Neural-network predictions for materials that may not exist (not calculations).

ML-r²SCAN gives a Re3Hf/a-HfO2 stack, with 2 interfacial O atoms per nm² (remark: a learned potential made the glass; this method failed a lab check) a metal gate effective work function of 3.94 eV.